# Output of a DFT surrogate for materials that may not exist (not calculations)

Calculations on Sc2Ni3Pt (space group #194) with ML-DFT (r2SCAN) yield an absorption cross section per particle volume (C_abs/V) for a small sphere immersed in water, 400 to 700 nm of 13.8 μm²/μm³.
Calculations on MnOsO4 (space group Cmmm) with ML-r²SCAN+U yield an absorption cross section per particle volume (C_abs/V) for a small sphere immersed in water, 400 to 700 nm of 16.9 μm²/μm³.
With ML-r²SCAN+rVV10, we obtain for TlTe2Se (space group #107) an absorption cross section per particle volume (C_abs/V) for a small sphere immersed in water, 400 to 700 nm of 16.8 μm²/μm³.
With ML-DFT (r2SCAN), we obtain for La2SiP4 (space group P21/m) an absorption cross section per particle volume (C_abs/V) for a small sphere immersed in water, 400 to 700 nm of 9.6 μm²/μm³.
Calculations on BaHg4F12 (space group Im-3m) with ML-DFT (r2SCAN) yield an absorption cross section per particle volume (C_abs/V) for a small sphere immersed in water, 400 to 700 nm of 7.19 μm²/μm³.
Calculations on Sr3Mg3RhCo2 (space group #189) with ML-DFT (r2SCAN) yield an absorption cross section per particle volume (C_abs/V) for a small sphere immersed in water, 400 to 700 nm of 22.3 μm²/μm³.
Calculations on Zn3RuIn2 (space group #123) with ML-DFT (r2SCAN) yield an absorption cross section per particle volume (C_abs/V) for a small sphere immersed in water, 400 to 700 nm of 11.3 μm²/μm³.
With ML-DFT (r2SCAN), we obtain for Mg2Sc3Ga4 (space group P-1) an absorption cross section per particle volume (C_abs/V) for a small sphere immersed in water, 400 to 700 nm of 14.5 μm²/μm³.
Calculations on LaHfTiZnPt (space group #166) with ML-DFT (r2SCAN) yield an absorption cross section per particle volume (C_abs/V) for a small sphere immersed in water, 400 to 700 nm of 18.0 μm²/μm³.
Calculations on ZrNb4S8 (space group #194) with ML-DFT (r2SCAN) yield an absorption cross section per particle volume (C_abs/V) for a small sphere immersed in water, 400 to 700 nm of 10.0 μm²/μm³.
Calculations on IrCuZn6 (space group #123) with ML-DFT (r2SCAN) yield an absorption cross section per particle volume (C_abs/V) for a small sphere immersed in water, 400 to 700 nm of 18.8 μm²/μm³.
With ML-DFT (r2SCAN), we obtain for Hf2MgSc2InAgAu (space group #7) an absorption cross section per particle volume (C_abs/V) for a small sphere immersed in water, 400 to 700 nm of 17.6 μm²/μm³.
With ML-DFT (r2SCAN), we obtain for Sc3InAl (space group #63) an absorption cross section per particle volume (C_abs/V) for a small sphere immersed in water, 400 to 700 nm of 16.8 μm²/μm³.
Calculations on NbOsB (space group Pmma) with ML-DFT (r2SCAN) yield an absorption cross section per particle volume (C_abs/V) for a small sphere immersed in water, 400 to 700 nm of 7.53 μm²/μm³.
Calculations on Ca5Zn3Si6Ag2Ir2 (space group #35) with ML-DFT (r2SCAN) yield an absorption cross section per particle volume (C_abs/V) for a small sphere immersed in water, 400 to 700 nm of 18.0 μm²/μm³.
With ML-DFT (r2SCAN), we obtain for Sm2Ir3Ga (space group #194) an absorption cross section per particle volume (C_abs/V) for a small sphere immersed in water, 400 to 700 nm of 11.9 μm²/μm³.
Calculations on CoAs2 (space group Pmmn) with ML-DFT (r2SCAN) yield an absorption cross section per particle volume (C_abs/V) for a small sphere immersed in water, 400 to 700 nm of 6.37 μm²/μm³.
With ML-DFT (r2SCAN), we obtain for Y3Sc3In4Si4Rh4 (space group #1) an absorption cross section per particle volume (C_abs/V) for a small sphere immersed in water, 400 to 700 nm of 13.6 μm²/μm³.
With ML-DFT (r2SCAN), we obtain for LaB2Pt20 (space group #227) an absorption cross section per particle volume (C_abs/V) for a small sphere immersed in water, 400 to 700 nm of 15.9 μm²/μm³.
With ML-DFT (r2SCAN), we obtain for BaCa2Ga2Sn2 (space group Fmmm) an absorption cross section per particle volume (C_abs/V) for a small sphere immersed in water, 400 to 700 nm of 12.5 μm²/μm³.
Calculations on Co2SiNiB (space group #164) with ML-DFT (r2SCAN) yield an absorption cross section per particle volume (C_abs/V) for a small sphere immersed in water, 400 to 700 nm of 16.8 μm²/μm³.
With ML-DFT (r2SCAN), we obtain for Mn2MgGeN (space group P4/mmm) an absorption cross section per particle volume (C_abs/V) for a small sphere immersed in water, 400 to 700 nm of 16.1 μm²/μm³.
Calculations on Y2RhGa2 (space group #63) with ML-DFT (r2SCAN) yield an absorption cross section per particle volume (C_abs/V) for a small sphere immersed in water, 400 to 700 nm of 19.7 μm²/μm³.
Calculations on Zr6MoAu2 (space group #12) with ML-DFT (r2SCAN) yield an absorption cross section per particle volume (C_abs/V) for a small sphere immersed in water, 400 to 700 nm of 12.7 μm²/μm³.